Properties predicted by machine learning (not first-principles results):

Compound, Symmetry, Method, Estimated band gap [eV]
Au5F18H12Ti5, "R3, rhombohedral", ML-r²SCAN+U, 0.82
niobium copper carbide (Nb4Cu2C3), "R-3m, rhombohedral", ML-r²SCAN, 0.00
Ga4CuAl5, P4/m, ML-r²SCAN, 0.00
AmOBr3, C2/m, ML-r²SCAN+rVV10, 0.00
BaZn5Ga7 intermetallic, "Imm2, orthorhombic", ML-r²SCAN, 0.00
yttrium aluminum phosphide (YAl2P3), "R3m, rhombohedral", ML-r²SCAN, 0.57
Bi5Ca2Sc4Si, "P2/m, monoclinic", ML-r²SCAN, 0.00
yttrium niobium indium boride (Y5NbIn2B), "Cmmm, orthorhombic", ML-r²SCAN, 0.00
Ru6Ga intermetallic, "Pmmm, orthorhombic", ML-r²SCAN, 0.00
ordered YPd2Ga1.5Al0.5, "P-4m2, tetragonal", ML-r²SCAN, 0.00
vanadium ruthenium silicide (V12RuSi3), "Pmmm, orthorhombic", ML-r²SCAN, 0.00
AlGe2Hf4Ni4Sb, "I-42m, tetragonal", ML-r²SCAN, 0.59
Ni7Sn, Fm-3m, ML-r²SCAN, 0.00
strontium zirconium nitride (SrZr3N4), "I-4m2, tetragonal", ML-r²SCAN+rVV10, 0.00
Fe4Se3W, "P4/mmm, tetragonal", ML-r²SCAN, 0.00
ScZrNiRh intermetallic, "F-43m, cubic", ML-r²SCAN, 0.00
ThScCu4, F-43m, ML-r²SCAN, 0.00
As2GaSb4Sc5Zr6, "P-62m, hexagonal", ML-r²SCAN, 0.00
CePaMn2SnIr, P-62m, ML-r²SCAN, 0.00
NaYSe2, Fd-3m, ML-r²SCAN+rVV10, 2.14
Sr3Au2In2 intermetallic, "P-1, triclinic", ML-r²SCAN, 0.00
Ca2Ag3 intermetallic, "R-3m, rhombohedral", ML-r²SCAN, 0.00
copper scandium selenide (Cu2ScSe2), "C2, monoclinic", ML-r²SCAN+rVV10, 0.09
BiCsNNa5O5, "P4/mmm, tetragonal", ML-r²SCAN, 0.90
As3Ca5O13, "P4/nbm, tetragonal", ML-r²SCAN, 2.40
VFe9NiPt7Rh, P-4m2, ML-r²SCAN, 0.00
Ag2O3, Fdd2, ML-r²SCAN+rVV10, 0.67
vanadium molybdenum manganese boride (VMo2Mn5B2), "P4/mbm, tetragonal", ML-r²SCAN, 0.00
Lu2CuAu intermetallic, "Fm-3m, cubic", ML-r²SCAN, 0.00
Al6Co6SiTcV24W6, "R-3m, rhombohedral", ML-r²SCAN, 0.00
AsGe2TeTiZr, "R-3m, rhombohedral", ML-r²SCAN+rVV10, 0.00
rubidium scandium molybdenum oxide (RbScMo2O10), "Pm, monoclinic", ML-r²SCAN, 2.80